Neural-network predictions for possibly hypothetical materials (not simulated directly).

Task: estimate the ML-HSE result for In2TaO5 in P1, No. 1.
Answer: electronic permittivity 4.91

Task: estimate the ML-r2SCAN+rVV10 result for Pb(111) on V2C(111) (ζ-Fe2N structure) (remark: this method failed a lab check).
Answer: work of separation 2.02 J/m²

Q: What does ML-r²SCAN give for Sr6YGa9Ag in C2, No. 5?
A: The plasma frequency is 2.17 eV.

Task: estimate the ML-GGA-PBEsol result for a Ba3Sr6Ir(151) slab in Cmcm, No. 63.
Answer: surface energy 0.34 J/m2

Q: What does ML-r²SCAN give for the a-SiO2/a-HfO2 interface with Sn–Rb oxide interlayer (cation ratio 75:25) (remark: a learned potential made the glass; this method failed a lab check; the HfO2 is largely crystalline)?
A: The threshold shift is -0.588 V.

Q: What does ML-r²SCAN give for the (0001) surface of Zr2Ge in P6222?
A: The work function is 3.64 eV.

Task: estimate the ML-r2SCAN, from the Fermi surface result for Co2NiOs in Cmcm, No. 63.
Answer: mean plasma frequency 3.76 eV

Task: estimate the ML-r²SCAN result for Co0.42Fe0.32B0.2C0.06 metallic glass (remark: a learned potential made the glass).
Answer: density 7.77 g/cm³

Task: estimate the ML model of the study of a defect (r2SCAN, against HSE06's band edges, with one trapped carrier's self-interaction removed) result for the sodium interstitial in ScPO4 in I41/amd, No. 141 (remark: further charges may be stable).
Answer: defect's formation energy in mid-gap, under the growth that favours it 2.20 eV

Q: What does ML-r2SCAN+rVV10 with HSE06 band edges give for P63/mmc Ti2AlN(0001) on Cm AlGa3N4(010) [wurtzite (11-20)] (remark: this method failed a lab check)?
A: The electron barrier is 0.93 eV.

Q: What does ML-HSE06 with spin–orbit coupling give for the In0.25Al0.1875Ga0.5625As/AlSb0.25As0.75 heterojunction, (001) orientation, at the in-plane lattice constant of GaAs (remark: this method failed a lab check)?
A: The hole barrier from the first layer into the second is 0.06 eV.

Q: What does ML-r2SCAN+rVV10 give for PtCoO2(0001) [R-3m] on top of TaN(100) [Fm-3m] (remark: this method failed a lab check)?
A: The work of separation is 5.42 J/m².

Task: estimate the ML-r²SCAN result for Sr2NpIn3Ge3Au6 in Pmmm, No. 47.
Answer: plasma frequency 3.65 eV

Task: estimate the ML-r2SCAN with HSE06's shift result for a-La0.63Sr0.24B0.13O1.38 (remark: a learned potential made the glass; this method failed a lab check).
Answer: estimated Tauc gap 4.82 eV

Task: estimate the ML-r2SCAN with HSE06 band edges result for AlSb(001) contacted by NbPt2 (remark: this method failed a lab check).
Answer: electron barrier 1.03 eV

Task: estimate the ML-r2SCAN+rVV10 result for amorphous C60Al40 oxynitride with 50% N (remark: a learned potential made the glass).
Answer: density 3.26 g/cm³

Task: estimate the ML-r²SCAN result for Cu3Au6Zn2 in P-1, No. 2.
Answer: estimated band gap 0.00 eV

Task: estimate the ML-r²SCAN result for ZrHf6Bi6 in P6/mmm.
Answer: formation energy -0.22 eV/atom

Q: What does ML-r²SCAN give for the Tl impurity in Rh at T = 700 K?
A: The free energy of segregation to grain boundaries is -0.80 eV.

Task: estimate the ML-r2SCAN+rVV10 result for a-Si0.75Ta0.25O2.12 (remark: a learned potential made the glass).
Answer: Young's modulus 67 GPa

Q: What does ML-r2SCAN+U give for LuNiO2 in I-4, No. 82 (remark: without LO-TO splitting)?
A: The highest zone-center phonon is 629 cm-1.

Task: estimate the ML-r²SCAN result for CdSiP2 chalcopyrite.
Answer: electronic permittivity by r2SCAN 9.6

Task: estimate the ML-r²SCAN result for a-Si0.79La0.21O1.9 (remark: a learned potential made the glass).
Answer: estimated gap with tail states 4.53 eV

Q: What does ML-r²SCAN give for Co3NiGe4 in R3, No. 146?
A: The shear modulus is 79 GPa.

Q: What does ML-r²SCAN give for Y2GeO5 in P21/c, No. 14?
A: The formation energy is -3.17 eV/atom.

Q: What does ML-r²SCAN give for a Sc2Ga5IrO12(01-1) slab in P-1, No. 2?
A: The surface energy is 1.00 J/m2.

Q: What does ML-HSE give for La3Y9Mg2Mn2P14 in R-3m, No. 166?
A: The estimated band gap is 0.00 eV.

Q: What does ML-r²SCAN give for amorphous W91Cu9 oxide (remark: a learned potential made the glass)?
A: The static dielectric constant is 12.2.

Task: estimate the ML-r2SCAN+rVV10 result for Y2O3(110) [Ia-3] on top of CuInS2(110) [I-42d] (remark: this method failed a lab check).
Answer: work of separation 1.36 J/m²

Q: What does ML-r2SCAN+rVV10 give for amorphous In58Ga32Sn10 oxide (remark: a learned potential made the glass)?
A: The Young's modulus is 113 GPa.

Q: What does ML-r²SCAN give for PrMgGe in P4/nmm, No. 129?
A: The plasma frequency is 2.65 eV.

Q: What does ML-r2SCAN on a learned potential's paths give for P migration by the interstitial mechanism in Mg3P2 in P1 (charge: 2, path: the easiest)?
A: The migration barrier is 0.86 eV.